crystal  space group  case  method  remark  result
Co2NbS3  P21/m  -  ML-HSE06  -  estimated bandgap 0.0 eV
a-Zn-Sn-Zr-O (cation ratio Zn:Sn:Zr = 52:42:6)  -  -  ML-r²SCAN+rVV10  a learned potential made the glass  dens. 6.1 g/cm^3
C<sub>15</sub>H<sub>12</sub>BrN<sub>3</sub>O  C2/c  -  ML-G0W0 with spin-orbit coupling  -  estimated bandgap 4.8 eV
Cs<sub>2</sub>CaCdP<sub>2</sub>  P-4m2  -  ML-r²SCAN+rVV10  -  valence-band hole effective mass 1.2 m0
Nd<sub>2</sub>CoFeO<sub>6</sub>  R-3  -  ML-PBEsol+U  without LO-TO splitting  maximum zone-center phonon frequency (no LO-TO splitting) 667 1/cm
MoCo<sub>6</sub>Ge  P-6m2  -  ML-r2SCAN  -  α<sub>V</sub>/3 at room temperature 13 ppm/K
SnNbSe<sub>2</sub>  P-6m2  -  ML-HSE06  -  estimated bandgap 0.0 eV
BaCuScS<sub>3</sub>  Cmcm  La substituting for Ba (LaBa)  ML-r²SCAN with HSE06 band edges  further charges may be stable  (1+/0) thermodynamic transition level above the valence band edge 1.8 eV
Zr3Ta on amorphous ZrO2  -  -  ML-r2SCAN  a learned potential made the glass; this method failed a lab check  effective work function 3.7 eV
Sr<sub>2</sub>InSn  Fm-3m  -  ML-r2SCAN  -  free-carrier plasma frequency 5.0 eV
Cu<sub>6</sub>Zn<sub>3</sub>Sn<sub>3</sub>Se<sub>4</sub>S<sub>8</sub>  P1  -  ML-r2SCAN  -  bulk modulus K 71 GPa
bilayer VPtTe5  -  -  ML-r²SCAN+rVV10  this method failed a lab check  interlayer separation energy 0.38 J/m2